Estimated by a model fitted to DFT

Within ML-estimated r2SCAN+rVV10, Fm-3m Ir(100) on R-3m Sb(0001) is found to have a work of separation of 2.4 J/m2.
monoclinic vanadium pentoxide (001)/orthorhombic calcium hydride (001) was studied in ML-estimated r2SCAN+rVV10, where its work of separation equals 0.9 J/m2.
α-Ti$_{3}$SiC$_{2}$ (0001)/cubic NiMnSb (111) was studied in ML-estimated r2SCAN+rVV10, where its work of separation equals 3.6 J/m2.
cubic calcium selenide (100)/tetragonal calcium hydride chloride (001) was studied in ML-estimated r2SCAN+rVV10, where its work of separation equals 0.2 J/m2.
tetragonal Ta$_{2}$Ni (211)/cubic cesium auride (110) was studied in ML-estimated r2SCAN+rVV10 (remark: this method failed a lab check: work of separation), where its work of separation equals 1.7 J/m2.
Within ML-estimated r2SCAN+rVV10, t-ZrO$_{2}$ (100)/rhombohedral gallium oxide (01-12) is found to have a work of separation of 2 J/m2.
Within ML-estimated r2SCAN+rVV10, rhombohedral PdCoO$_{2}$ (01-15)/cubic HfRu (110) is found to have a work of separation of 3.8 J/m2.
Within ML-estimated r2SCAN+rVV10, niobium (110) bonded to Al-terminated 211 MAX-structured Nb$_{2}$AlC (0001) (remark: this method has passed no lab check, and failed one on pairs that react) is found to have a work of separation of 4.1 J/m2.